Estimates, from a fitted model

# ML-estimated volume per atom V₀ [Å³]; ML-estimated Debye temperature [kelvin]
Ir$_3$Rh$_8$S$_8$ (space group No. 15) = 15.4 325
KPbBr$_3$ = 34 127
Sr$_{10}$CeAsSe$_2$S$_{11}$ = 27 282
RbH$_2$C$_3$Se$_3$Br = 21 152
CsNi2As2 = 23 194
Sr$_3$In$_4$Ag$_3$Cl$_3$F$_{18}$ = 16.0 255
Sc$_3$PBr$_3$ = 24 277
Tb5W2O12 = 13.3 403
HoNiIn = 19.9 246
TlReOAsO$_4$ = 16.8 192
GaFeC$_5$Br$_3$O$_5$ = 20 204
Tl$_2$CdBr$_4$ = 32 114
Cs$_2$YPWO$_8$ = 17.5 284
SmFeSbO = 18.7 273
NaBiS3 = 25 193
KZr$_2$FeF$_{11}$ = 14.9 335